According to ML-DFT-r2SCAN, magnesium gallate [P4₁22, tetragonal] has an effective mass of electrons of 0.30 m0.
According to ML-DFT-r2SCAN, lithium bismuthate [R3c, rhombohedral] has a bulk modulus K of 107 GPa.
At the ML-DFT-r2SCAN level, intermetallic Mn₃Sn₂(001) surface [Pnma, orthorhombic] shows a work function of 4.27 eV.
According to ML-DFT-r2SCAN, lithium metazirconate [C2/m, monoclinic] has an estimated bandgap energy of 4.74 eV.
At the ML-DFT-r2SCAN level, the amorphous SiO₂/HfO₂ interface modified by an oxide layer of 75 at.% Sc and 25 at.% W on a cation basis (remark: a learned potential made the glass; this method failed a lab check; the HfO2 is largely crystalline) shows a threshold voltage shift ΔVth of -0.123 V.
According to ML-DFT-r2SCAN, a-AlSiOxNy (Al:Si = 52:48, O:N = 90:10) (remark: a learned potential made the glass) has a ΔE_form of -2.79 eV per atom.
According to ML-DFT-r2SCAN, crystalline Mo3Zr on amorphous ZrO2 with 7 O/nm² between them (remark: a learned potential made the glass; this method failed a lab check) has an effective workfunction Φ_eff of 3.95 eV.
According to ML-r2SCAN with HSE06 band edges, YB₂ deposited on ZnS (001) (remark: this method failed a lab check) has a barrier height ΦBn of 0.98 eV.
At the ML-DFT-r2SCAN level, the (120) surface of Sc5NiIn4 [Pmc21] shows an energy of adsorption of CH₃ (r²SCAN meta-GGA) of -0.31 eV.
At the ML-DFT-r2SCAN level, Ti₀.₆₆Ta₀.₃₄ metallic glass (remark: a learned potential made the glass) shows a density ρ of 8.75 g cm⁻³.
At the ML-DFT-r2SCAN level, Ca3 O1 Sb2 [Cmcm, orthorhombic] shows a shear modulus G of 27.1 GPa.
According to ML-r2SCAN with HSE06 band edges, F incorporated on the O sublattice in ordered LuAl₁.₅In₁.₅O₆ [I4mm, tetragonal] (remark: further charges may be stable) has a transition level ε(+/0) measured from the VBM of 4.05 eV.
At the ML-DFT-r2SCAN level, a-In₀.₃₈Nb₀.₁₁Si₀.₄₁Se₀.₁ (remark: a learned potential made the glass) shows a static relative permittivity of 22.5.
According to ML-DFT-HSE06, ordered Hg₀.₅Zn₀.₅S [Pmn2₁, orthorhombic] has a high-frequency dielectric constant of 6.34.
According to ML-r2SCAN+rVV10 with HSE06 band edges, Ca incorporated on the In sublattice in indium tin sulfide (In₂SnS) [I4̄2d, tetragonal] (remark: further charges may be stable) has a transition level ε(+/0) measured from the VBM of 0.16 eV.
At the ML-DFT-r2SCAN level, dinickel nitride [Cmmm, orthorhombic] shows a shear modulus G of 63 GPa.